Machine-learning estimates for known or invented materials.

| formula | method | remark | interfacial work of separation [J/m^2] |
|---|---|---|---|
| Sc(0001) bonded to TiO2(110) (rutile type) | ML-r2SCAN+rVV10 | this method failed a lab check | 3.9 |
| Co(0001) bonded to ζ-Fe2N-structured W2C(101) | ML-r2SCAN+rVV10 | this method failed a lab check | 4.2 |
| Os(0001) bonded to ζ-Fe2N-structured V2C(110) | ML-r2SCAN+rVV10 | this method failed a lab check | 4.9 |
| Ir(001) bonded to Co2Si-structured Ni2Si(100) | ML-r2SCAN+rVV10 | this method failed a lab check | 4.7 |
| Cd(0001) bonded to C-terminated antiperovskite-structured Ti3AlC(111) | ML-r2SCAN+rVV10 | this method failed a lab check | 1.9 |
| Rh(001) bonded to delafossite-structured PtCoO2(01−12) | ML-r2SCAN+rVV10 | this method failed a lab check | 2.9 |
| Nb(110) bonded to N-terminated δ-MoN-structured MoN(11−20) | ML-r2SCAN+rVV10 | this method failed a lab check | 4.2 |
| Ag(001) bonded to aluminium diboride-structured YB2(10−11) | ML-r2SCAN+rVV10 | this method failed a lab check | 2.1 |
| Ni(001) bonded to rock salt-structured BaO(110) | ML-r2SCAN+rVV10 | this method failed a lab check | 1.5 |
| CuPd(110) on Li2SiO3(100) (lithium metasilicate structure) | ML-r2SCAN+rVV10 | this method failed a lab check | 0.6 |
| Ru(0001) bonded to zircon-structured HfSiO4(101) | ML-r2SCAN+rVV10 | this method failed a lab check | 1.4 |
| Pb(111) bonded to Zr-terminated orthorhombic perovskite-structured SrZrO3(101) | ML-r2SCAN+rVV10 | this method failed a lab check | 0.6 |
| Nb(110) bonded to CrB-structured NbB(010) | ML-r2SCAN+rVV10 | this method failed a lab check | 4.6 |
| Sb(0001) bonded to antifluorite-structured Na2O(111) | ML-r2SCAN+rVV10 | this method failed a lab check | 0.3 |
| Nb(110) bonded to caesium chloride-structured RuSi(110) | ML-r2SCAN+rVV10 | this method failed a lab check | 4.4 |
| Zn(0001) bonded to Zr-terminated orthorhombic perovskite-structured CaZrO3(010) | ML-r2SCAN+rVV10 | this method failed a lab check | 0.8 |
| Pt(111) bonded to La-terminated X1 oxyorthosilicate-structured La2SiO5(010) | ML-r2SCAN+rVV10 | this method failed a lab check | 1.1 |
| Ni(001) on CaF2(111) (fluorite structure) | ML-r2SCAN+rVV10 | this method failed a lab check | 0.6 |
| Ag(111) on NbC(110) (rock salt structure) | ML-r2SCAN+rVV10 | this method failed a lab check | 2.5 |
| Pt(001) on YAlO3(100) (orthorhombic perovskite structure) | ML-r2SCAN+rVV10 | this method failed a lab check | 1.6 |
| Ta(110) bonded to Fe2P-structured Pd2Si(11−21) | ML-r2SCAN+rVV10 | this method failed a lab check | 4.1 |
| Fe(110) bonded to V-terminated cubic perovskite-structured SrVO3(001) | ML-r2SCAN+rVV10 | this method failed a lab check | 2.6 |
| Ti(0001) bonded to fluorite-structured CoSi2(111) | ML-r2SCAN+rVV10 | this method failed a lab check | 4.6 |
| Ti(0001) bonded to TiSi2(111) (C49 type) | ML-r2SCAN+rVV10 | this method failed a lab check | 4.2 |
| CuAu(101) bonded to Mg-terminated aluminium diboride-structured MgB2(0001) | ML-r2SCAN+rVV10 | this method failed a lab check | 2.8 |
| CuZn(110) bonded to β-YF3-structured YF3(001) | ML-r2SCAN+rVV10 | this method failed a lab check | 0.6 |
| K(110) bonded to α-MoB-structured MoB(112) | ML-r2SCAN+rVV10 | this method failed a lab check | 1.2 |
| Pb(111) bonded to aluminium diboride-structured YB2(10−11) | ML-r2SCAN+rVV10 | this method failed a lab check | 1.5 |
| Na(110) on Al-ended LiAlO2(101) (γ-LiAlO2 structure) | ML-r2SCAN+rVV10 | this method failed a lab check | 1.1 |
| Ag(111) bonded to fluorite-structured CeO2(111) | ML-r2SCAN+rVV10 | this method failed a lab check | 0.9 |
| Re(0001) on SnO(001) (litharge structure) | ML-r2SCAN+rVV10 | this method failed a lab check | 1.7 |
| Pb(111) bonded to anti-anatase-structured Mo2N(101) | ML-r2SCAN+rVV10 | this method failed a lab check | 1.7 |